Properties predicted by machine learning for real and hypothetical materials

With ML-r2SCAN with HSE06 band edges, we obtain for N on the O site in carlfriesite (CaTe3O8) (at the chemical potential limit most favorable to the defect) (remark: further charges may be stable) a formation energy with Fermi level in mid gap of 3.78 eV.

With ML-r2SCAN with HSE06 band edges, we obtain for Pt on the O site in TiSn2O4 (P42/mbc, no. 135) (at the chemical potential limit most favorable to the defect) (remark: further charges may be stable) a formation energy with Fermi level in mid gap of 2.58 eV.

Calculations on Ti on the Al site in Al4SiC4 (I-42m, no. 121) (at the chemical potential limit most favorable to the defect) with ML-r2SCAN with HSE06 band edges (remark: further charges may be stable) yield a formation energy with Fermi level in mid gap of 1.16 eV.

With an ML model of the study of a defect (r2SCAN, against HSE06's band edges), we obtain for H at an interstitial site in Ca3Fe3Ge2NbO14 (P321, no. 150) (remark: further charges may be stable) a defect's formation energy in mid-gap, under the growth that favours it of 0.07 eV.